Estimated by a model fitted to DFT

[ML-estimated HSE06] silicon, nearest-neighbour pair of a single N interstitial and a single Au atom replacing Si: binding energy for Au_Si(0) + N_i(0) → Au_Si–N_i(0) = 1.46 eV
[ML-HSE06] monoclinic HfO2, nearest-neighbour configuration of N substituting for O and the N-on-O substitution: neutral binding energy = 1.63 eV
[ML-estimated HSE06] bixbyite In2O3, nearest-neighbour pair of C on the O sublattice and Y occupying one In site: binding energy of the +2 complex = -0.16 eV
[ML-HSE06] cubic diamond (C), Sn at a C site beside Si in place of one C atom: binding energy (positive if they attract) (Si_C(0) + Sn_C(0) + 2 h⁺ → Si_C–Sn_C(+2)) = -1.79 eV